Surrogate-model predictions

Calculations on Be on Si's site next to S on Si's site in diamond cubic Si [Fd-3m] with ML-estimated HSE06 yield an association energy for Be_Si′′ + S_Si^•• ⇌ (Be_Si-S_Si)^× (positive means attraction) of 2.2 eV.

With ML-predicted HSE06, we obtain for Sn on In's site next to Y on In's site in CuAu-I ordered InGaAs2 [P-4m2] (an ordered alloy) an association energy for Sn_In^• + Y_In^× ⇌ (Sn_In-Y_In)^• (positive means attraction) of -0.02 eV.

Calculations on the S–Si complex (S_O–Si_Hf) in orthorhombic HfO2 [Pca21, no. 29] with ML-predicted HSE06 yield an association energy for neutral pair from neutral constituents (positive means attraction) of 1.74 eV.

Calculations on the Ti–H complex (Ti_B–H_i) in cubic BN [F-43m, no. 216] with ML-estimated HSE06 yield an association energy for neutral pair from neutral constituents (positive means attraction) of 2.44 eV.

Calculations on Mn on Ge's site next to P on Si's site in zinc-blende SiGe [F-43m] (an ordered alloy) with ML-estimated HSE06 yield an association energy for Mn_Ge^× + P_Si^• ⇌ (Mn_Ge-P_Si)^• (positive means attraction) of 0.45 eV.

With ML-estimated HSE06, we obtain for the Mg–Li complex (Mg_C–Li_i) in diamond (C) an association energy for neutral pair from neutral constituents (positive means attraction) of 5.93 eV.

With estimated HSE06, we obtain for the As–Ge complex (As_Ga–Ge_Ga) in β-Ga2O3 an association energy for As_Ga^•• + Ge_Ga^• ⇌ (As_Ga-Ge_Ga)^••• (positive means attraction) of -0.66 eV.

Calculations on the C–vacancy complex (C_O–V_O) in α-SnO with ML-estimated HSE06 yield an association energy for C_O^× + V_O^× ⇌ (C_O-V_O)^× (positive means attraction) of 0.55 eV.

With ML-HSE06, we obtain for the Fe–vacancy complex (Fe_Ga–V_Ga) in cubic GaAs an association energy for Fermi energy at the conduction band edge (positive means attraction) of -0.81 eV.

Calculations on the Be–Be complex (Be_Hf–Be_Zr) in monoclinic ordered Hf0.5Zr0.5O2 [Pc, no. 7] (ordered alloy phase) with estimated HSE06 yield an association energy for Be_Hf^• + Be_Zr^× ⇌ (Be_Hf-Be_Zr)^• (positive means attraction) of 1.8 eV.

Calculations on the Mg–Cr complex (Mg_Al–Cr_i) in wurtzite AlN [P63mc, no. 186] with ML-HSE06 yield an association energy for Fermi energy at the conduction band edge (positive means attraction) of 0.17 eV.

Calculations on the Zn–O complex (Zn_Si–O_i) in beta-Si3N4 [P63/m, no. 176] with ML-HSE06 yield an association energy for Fermi energy at the valence band edge (positive means attraction) of 0.99 eV.

Calculations on the C–Cl complex (C_O–Cl_N) in sinoite (Si2N2O) with ML-estimated HSE06 yield an association energy for C_O′ + Cl_N^• ⇌ (C_O-Cl_N)^× (positive means attraction) of 3.24 eV.

Calculations on the Ni–vacancy complex (Ni_Al–V_O) in sapphire (Al2O3) with estimated HSE06 yield an association energy for Ni_Al′ + V_O^•• ⇌ (Ni_Al-V_O)^• (positive means attraction) of 1.91 eV.

With surrogate HSE06, we obtain for Sr on Zn's site next to Te on O's site in InGaZnO4 [P2/m] (an ordered alloy) an association energy for neutral pair from neutral constituents (positive means attraction) of 0.2 eV.

With ML-estimated HSE06, we obtain for the Mg–Zn complex (Mg_Sn–Zn_Sn) in rutile SnO2 [P42/mnm, no. 136] an association energy for Mg_Sn′ + Zn_Sn′ ⇌ (Mg_Sn-Zn_Sn)′′ (positive means attraction) of 0.85 eV.

Calculations on the Ge–S complex (Ge_Ti–S_O) in rutile TiO2 with ML-predicted HSE06 yield an association energy for Fermi energy at mid-gap (positive means attraction) of 0.16 eV.

With estimated HSE06, we obtain for the Au–Na complex (Au_Si–Na_i) in 4H-SiC an association energy for Au_Si′ + Na_i^• ⇌ (Au_Si-Na_i)^× (positive means attraction) of 1.05 eV.

Calculations on the Mn–Sr complex (Mn_Al–Sr_Al) in zinc-blende AlAs [F-43m, no. 216] with ML-estimated HSE06 yield an association energy for Mn_Al^× + Sr_Al^× ⇌ (Mn_Al-Sr_Al)^× (positive means attraction) of 0.43 eV.

Calculations on the N–S complex (N_O–S_O) in monoclinic ZrO2 with estimated HSE06 yield an association energy for Fermi energy at the conduction band edge (positive means attraction) of 0.03 eV.

Calculations on Cl on O's site next to a vacancy of Ge in rutile GeO2 [P42/mnm] with ML-estimated HSE06 yield an association energy for neutral pair from neutral constituents (positive means attraction) of 4.81 eV.

With ML-estimated HSE06, we obtain for the Ga–Re complex (Ga_Si–Re_Si) in alpha-quartz SiO2 an association energy for neutral pair from neutral constituents (positive means attraction) of 4.08 eV.

Calculations on the As–Nb complex (As_O–Nb_Si) in zircon-type HfSiO4 with estimated HSE06 yield an association energy for As_O^••• + Nb_Si^• ⇌ (As_O-Nb_Si)^•••• (positive means attraction) of 0.04 eV.

With ML-estimated HSE06, we obtain for the C–F complex (C_i–F_i) in wurtzite GaN an association energy for C_i^•• + F_i^× ⇌ (C_i-F_i)^•• (positive means attraction) of 1.81 eV.